Machine-learning estimates, not calculations

{"compound": "diamond (C)", "system": "K_i-Na_i pair", "method": "surrogate HSE06", "remark": "shallow levels aren't counted", "thermodynamic +2/0 level above the valence band [eV]": 4.65}
{"compound": "3C-SiC", "space_group": "F-43m", "system": "nearest-neighbor pair of a Na_i interstitial and a Cl interstitial", "method": "ML-predicted HSE06", "remark": "shallow levels aren't counted", "location of ε(+2/0) above the valence band edge [eV]": 1.58}